Machine-learning estimates, not calculations

Within ML-predicted r2SCAN+rVV10, Im-3m Na(111) on P-4m2 InGaAs2(100) [zincblende (110)] (remark: this method failed a lab check: work of separation) is found to have a work of interfacial separation of 1 J/m².
a LaSn$_{3}$(100) (Pm$\bar{3}$m)/CrB(111) (Cmcm) stack was studied in ML-predicted r2SCAN+rVV10, where its work of interfacial separation equals 2.4 J/m².
Within ML-predicted r2SCAN+rVV10, a Ru(0001) (P6$_{3}$/mmc)/CdS(10$\bar{1}$0) (P6$_{3}$mc) stack (remark: this method failed a lab check: work of separation) is found to have a work of interfacial separation of 1.8 J/m².
an YNi$_{2}$(110) (Fd$\bar{3}$m)/TaAs$_{2}$(20$\bar{1}$) (C2/m) stack was studied in ML-predicted r2SCAN+rVV10, where its work of interfacial separation equals 3.2 J/m².
Within ML-predicted r2SCAN+rVV10, Y(0001) deposited on MgB$_{2}$(10$\bar{1}$1) (aluminium diboride structure) (remark: this method has passed no lab check, and failed one on pairs that react) is found to have a work of separation (WoS) of 2.8 J/m².
a ScPd$_{3}$(110) (Pm$\bar{3}$m)/HgF$_{2}$(100) (Fm$\bar{3}$m) stack was studied in ML-predicted r2SCAN+rVV10 (remark: this method failed a lab check: work of separation), where its work of interfacial separation equals 4 J/m².
Within ML-predicted r2SCAN+rVV10, a Ba$_{3}$As$_{2}$O$_{8}$(0001) (R$\bar{3}$m)/La$_{4}$Ti$_{3}$O$_{12}$(0001) (R$\bar{3}$) stack is found to have a work of interfacial separation of 1.5 J/m².
a Pt$_{3}$Ge(211) (I4/mcm)/BaGeO$_{3}$(001) (P2$_{1}$2$_{1}$2$_{1}$) stack was studied in ML-predicted r2SCAN+rVV10 (remark: this method failed a lab check: work of separation), where its work of interfacial separation equals 1.1 J/m².
a Zr$_{5}$Si$_{3}$(10$\bar{1}$0) (P6$_{3}$/mcm)/CaSnO$_{3}$(10$\bar{1}$4) (R$\bar{3}$) stack was studied in ML-predicted r2SCAN+rVV10 (remark: this method failed a lab check: work of separation), where its work of interfacial separation equals 3.3 J/m².
Within ML-predicted r2SCAN+rVV10, an IrGe$_{4}$(0001) (P3$_{1}$21)/YbHg(111) (Pm$\bar{3}$m) stack is found to have a work of interfacial separation of 2.1 J/m².
Within ML-predicted r2SCAN+rVV10, a Nb(110) (Im$\bar{3}$m)/SiO$_{2}$(001) (I$\bar{4}$2d) stack (remark: this method failed a lab check: work of separation) is found to have a work of interfacial separation of 2.7 J/m².
Within ML-predicted r2SCAN+rVV10, a ZnO(11$\bar{2}$0) (P6$_{3}$mc)/NaN$_{3}$(01$\bar{1}$2) (R$\bar{3}$m) stack is found to have a work of interfacial separation of 0.6 J/m².
a Tm(0001) (P6$_{3}$/mmc)/ScCl$_{3}$(0001) (R$\bar{3}$) stack was studied in ML-predicted r2SCAN+rVV10 (remark: this method failed a lab check: work of separation), where its work of interfacial separation equals 0.9 J/m².
Within ML-predicted r2SCAN+rVV10, a LiBr(110) (Fm$\bar{3}$m)/AlAs(110) (F$\bar{4}$3m) stack is found to have a work of interfacial separation of 0.8 J/m².
a Pd(111) (Fm$\bar{3}$m)/YCu$_{5}$(0001) (P6/mmm) stack was studied in ML-predicted r2SCAN+rVV10, where its work of interfacial separation equals 4.4 J/m².
Pm-3n Nb3Pt(110) on Pm-3m HoHg(110) was studied in ML-predicted r2SCAN+rVV10, where its work of interfacial separation equals 3.3 J/m².
a VB(001) (Cmcm)/TiTe$_{2}$(0001) (P$\bar{3}$m1) stack was studied in ML-predicted r2SCAN+rVV10, where its work of interfacial separation equals 1.3 J/m².
Within ML-predicted r2SCAN+rVV10, a Ni$_{3}$N(10$\bar{1}$1) (P6$_{3}$22)/Gd$_{2}$BiO$_{2}$(101) (I4/mmm) stack is found to have a work of interfacial separation of 2.2 J/m².
a LaSeF(10$\bar{1}$0) (P6$_{3}$/mmc)/SrN$_{6}$(011) (Fddd) stack was studied in ML-predicted r2SCAN+rVV10, where its work of interfacial separation equals 0.5 J/m².
Within ML-predicted r2SCAN+rVV10, Cd(0001) deposited on Pd$_{2}$Si(11$\bar{2}$1) (Fe2P structure) (remark: this method has passed no lab check, and failed one on pairs that react) is found to have a work of separation (WoS) of 1.8 J/m².
a Zr$_{2}$InN(0001) (P6$_{3}$/mmc)/NdSF(001) (P4/nmm) stack was studied in ML-predicted r2SCAN+rVV10 (remark: this method failed a lab check: work of separation), where its work of interfacial separation equals 2.5 J/m².
Within ML-predicted r2SCAN+rVV10, a HfH$_{2}$(101) (I4/mmm)/KYS$_{2}$(10$\bar{1}$4) (R$\bar{3}$m) stack (remark: this method failed a lab check: work of separation) is found to have a work of interfacial separation of 0.7 J/m².
Within ML-predicted r2SCAN+rVV10, a Ta$_{2}$C(01$\bar{1}$1) (P$\bar{3}$m1)/Pb$_{2}$O$_{3}$(100) (P2$_{1}$/c) stack (remark: this method failed a lab check: work of separation) is found to have a work of interfacial separation of 3.5 J/m².
a Co$_{2}$AlSi$_{2}$(01$\bar{1}$1) (P$\bar{3}$m1)/Rh(100) (Fm$\bar{3}$m) stack was studied in ML-predicted r2SCAN+rVV10, where its work of interfacial separation equals 5.2 J/m².
Within ML-predicted r2SCAN+rVV10, P6/mmm MgB2(10-11) on Pn-3m Cu2O(110) (remark: this method failed a lab check: work of separation) is found to have a work of interfacial separation of 1.9 J/m².
Within ML-predicted r2SCAN+rVV10, a PtSi(101) (Pnma)/TiO(001) (C2/m) stack is found to have a work of interfacial separation of 2.4 J/m².
Within ML-predicted r2SCAN+rVV10, a Ti(0001) (P6$_{3}$/mmc)/LuRh$_{2}$(111) (Fd$\bar{3}$m) stack is found to have a work of interfacial separation of 5.8 J/m².
Within ML-predicted r2SCAN+rVV10, a Mo$_{3}$B$_{2}$(110) (P4/mbm)/Ag$_{5}$SbS$_{4}$(010) (Cmc2$_{1}$) stack (remark: this method failed a lab check: work of separation) is found to have a work of interfacial separation of 3.2 J/m².
a Ti$_{4}$O$_{5}$(001) (I4/m)/Mg$_{2}$NF(001) (I4$_{1}$/amd) stack was studied in ML-predicted r2SCAN+rVV10 (remark: this method failed a lab check: work of separation), where its work of interfacial separation equals 2.2 J/m².
the TiSi2 (001) (Fddd)/BaSnF6 (11-20) (R-3) interface was studied in ML-predicted r2SCAN+rVV10 (remark: this method failed a lab check: work of separation), where its work of interfacial separation equals 0.7 J/m².
Within ML-predicted r2SCAN+rVV10, R-3m Ca2PI(10-14) on I4/mmm Ca4P2O(001) is found to have a work of interfacial separation of 1.2 J/m².
a MnIr(112) (P4/mmm)/CaWO$_{4}$(001) (I4$_{1}$/a) stack was studied in ML-predicted r2SCAN+rVV10 (remark: this method failed a lab check: work of separation), where its work of interfacial separation equals 1 J/m².